CsAlTe₂ [P2₁2₁2, no. 18]; ML-r2SCAN; average LTC at room temperature excluding isotope scattering, from r2SCAN Boltzmann transport calculations 0.59 W/(m·K)
Dy/AlN(0001̄) contact; ML-r2SCAN with HSE06 band edges (remark: this method failed a lab check; 4f levels left out); electron Schottky barrier 2.03 eV
Fe₃Pd/Al₂O₃ interface; ML-r2SCAN (remark: a learned potential made the glass); rigid work of separation 1.33 J/m^2
Mg₂In₆Ga₃Ag₆Sn₉(001) surface [P4̄m2, no. 115]; ML-r2SCAN; E_vac − EF 4.29 eV
FeSn/CdS(0001) contact; ML-r2SCAN with HSE06 band edges (remark: this method failed a lab check); electron Schottky barrier 0.19 eV
La₆Mn₂Si₄Ge₃(101̄0) surface [P31m, no. 157]; ML-r2SCAN; E_vac − EF 2.69 eV
I41/amd MoB(001) on P41212 TeO2(110); ML-r2SCAN+rVV10 with HSE06 band edges (remark: this method failed a lab check); electron Schottky barrier 2.07 eV
fluorite-type gadolinium dihydride; ML-r2SCAN; B0 79 GPa
MgAsO₃ [Cc, no. 9]; ML-r2SCAN+U; heat of formation -2.07 eV/atom
Sr₂SnGe [P2₁/m, no. 11]; ML-PBEsol with spin–orbit coupling; electrical resistivity at 300 K 54 micro-ohm cm
ScAl3 on BeTe(001); ML-r2SCAN with HSE06 band edges (remark: this method failed a lab check); electron Schottky barrier 1.49 eV
Sr₆Ag₃Zn [P2₁/m, no. 11]; ML-r2SCAN; intraband plasma frequency 1.94 eV
melt-quenched amorphous hafnium aluminum calcium oxide (Al/(Hf+Al+Ca) = 0.2, Ca/(Hf+Al+Ca) = 0.18); ML-r2SCAN+rVV10 (remark: a learned potential made the glass); mass density 7.32 g cm⁻³
Pt(001) on LaPO4(001) (monazite structure); ML-r2SCAN+rVV10 with HSE06 band edges; electron Schottky barrier 4.17 eV
hexagonal CuAlO₂(101̄0) contacted by tetragonal CuAl₂(110); ML-r2SCAN+rVV10 with HSE06 band edges (remark: this method failed a lab check); electron Schottky barrier 1.33 eV
GaBSb₃S₇(100) surface [Fddd, no. 70]; ML-r2SCAN; ionisation energy 5.38 eV